# Neural-network predictions for real and hypothetical materials

When the rhombohedral RbTmO₂ (0001)/cubic strontium titanate (100) interface is calculated with ML-r²SCAN+rVV10, the shortest interatomic distance across the interface is 3.14 Å.